# A fitted model's guesses for materials that may not exist (not simulated directly)

## Ta(110) on Pt2Si(112) (ThH2 structure)
ML-r2SCAN+rVV10 results
remark: this method failed a lab check
W_sep: 4.42 J/m^2

## triclinic Ni7 Rh1 Si8 in P-1, no. 2, neutral vacancy on the Ni sublattice (V_Ni), Ni-rich limit
ML-DFT (r2SCAN) results
formation enthalpy: 1.88 eV

## triclinic Ge1 In2 Na2 S6 in P1, no. 1
ML-hybrid DFT (HSE06) results
optical dielectric constant: 4.29

## orthorhombic lithium orthogermanate in Cmcm, no. 63, C atom occupying an O lattice site (C_O)
ML-hybrid DFT (HSE06) results
remark: further charges may be stable
charge-state transition level (0/-1) referenced to the VBM: 4.12 eV

## triclinic Cl6 Ta1 Te2 in P-1, no. 2
ML-r2SCAN+rVV10 results
hole effective mass: 2.75 m0

## monoclinic Au1 F12 K5 Zr1 in Pc, no. 7
ML-DFT (r2SCAN) results
CBM effective mass: 18.1 m0

## orthorhombic Cu2 Ge1 Hg1 S1 Se3 in Pmn21, no. 31
ML-G0W0 with spin-orbit coupling results
estimated electronic band gap: 0.30 eV

## TiP deposited on N-terminated diamond(100)
ML-DFT (r2SCAN) results
specific interfacial energy: 2.47 J/m^2

## Al3Sc(111) coating on caesium chloride-type RuSi(110)
ML-r2SCAN+rVV10 results
remark: this method failed a lab check
W_sep: 2.92 J/m^2

## Rh(001) coating on Co2Si-type Ni2Si(210)
ML-r2SCAN+rVV10 results
remark: this method failed a lab check
W_sep: 4.71 J/m^2

## tetragonal Al1 Mg6 N6 Sc1 in P4/mmm, no. 123, antisite N on the Al sublattice (N_Al)
ML-DD-RSH-CAM results
remark: further charges may be stable
charge-state transition level (0/-1) referenced to the VBM: 1.64 eV

## monoclinic Be2 Fr4 Ni1 Rb2 Se9 in P21/m, no. 11
ML-hybrid DFT (HSE06) results
estimated electronic band gap: 1.83 eV

## cubic Hf3 Tc4 Zn1 in Im-3m, no. 229
ML-DFT (r2SCAN) results
elastic shear modulus: 77 GPa

## P212121 Ag2GeO3(010) on I-42d CuGaSe2(101)
ML-r2SCAN+rVV10 results
remark: this method failed a lab check
W_sep: 1.26 J/m^2

## triclinic Ag4 Cd3 Ge3 Na2 S9 Te3 in P-1, no. 2
ML-hybrid DFT (HSE06) results
estimated electronic band gap: 1.88 eV

## amorphous HfO2–Al2O3–La2O3 (91.3 mol% HfO2, 7.1 mol% Al2O3, 1.6 mol% La2O3)
ML-r2SCAN with HSE06's shift results
remark: a learned potential made the glass; this method failed a lab check
estimated band gap energy by the Tauc method: 5.54 eV

## monolayer MoTe2 on Hf(0001)
ML-r2SCAN+rVV10 with HSE06 band edges results
remark: this method failed a lab check
E_c − E_F at the interface: 0.61 eV

## amorphous Na2O–SiO2 (38.9 mol% Na2O, 61.1 mol% SiO2)
ML-r2SCAN+rVV10 results
remark: a learned potential made the glass
modulus of elasticity in tension: 48.3 GPa

## amorphous Bi2O3–SrO (46 mol% Bi2O3, 54 mol% SrO)
ML-r2SCAN+rVV10 results
remark: a learned potential made the glass
modulus of elasticity in tension: 38.7 GPa

## tetragonal In1 Pt2 Zr2 in P4/mbm, no. 127
ML-hybrid DFT (HSE06) results
estimated electronic band gap: 0.00 eV

## trigonal Co4 Ga6 Ti4 V2 Zn1 in P-3m1, no. 164
ML-DFT (r2SCAN) results
estimated electronic band gap: 0.00 eV

## hexagonal As3 Cu3 Ga1 Gd9 S22 in P63, no. 173
ML-DFT (r2SCAN) results
remark: without LO-TO splitting
highest Γ-point phonon frequency: 408 cm^-1

## tetragonal Pd2 Ta4 V1 in I4/mmm, no. 139
ML-DFT (r2SCAN) results
elastic shear modulus: 64 GPa

## triclinic Ba1 O13 Si6 in P-1, no. 2
ML-r2SCANh results
remark: without LO-TO splitting
highest Γ-point phonon frequency: 1249 cm^-1

## monoclinic C7H9N3O(0 1 0) surface in P21/c, no. 14, from the bulk band edges
ML-hybrid DFT (HSE06) results
IP: 5.87 eV

## rhombohedral Cd1 Ga1 In1 O4 in R3m, no. 160, migration of the Cd vacancy, ion charge: 2, path: the easiest
ML-r2SCAN on a learned potential's paths results
E_mig: 1.04 eV

## Cd(0001) coating on cuprite-type Cu2O(111)
ML-r2SCAN+rVV10 with HSE06 band edges results
E_c − E_F at the interface: 0.91 eV

## CuSe2 deposited on BAs(001)
ML-r2SCAN with HSE06 band edges results
remark: this method failed a lab check
E_c − E_F at the interface: 1.18 eV

## amorphous Ni27Zn10Ge24Te39 (at.%)
ML-DFT (r2SCAN) results
remark: a learned potential made the glass
zero-frequency dielectric constant: 21.1

## In0.0625Al0.375Ga0.5625Sb/In0.6875Al0.3125P on InAs(001)
ML-HSE06 + SOC results
remark: this method failed a lab check
valence band step from the second layer to the first layer: 0.80 eV

## MgSe/Al0.875Ga0.125As0.4375Sb0.5625 interface on a (001) GaSb substrate
ML-HSE06 + SOC results
remark: this method failed a lab check
conduction band step from the first layer to the second layer: 0.02 eV

## rhombohedral Li3 Mn1 N3 Sr1 in R-3, no. 148
ML-DFT (r2SCAN) results
enthalpy of formation: -0.72 eV/atom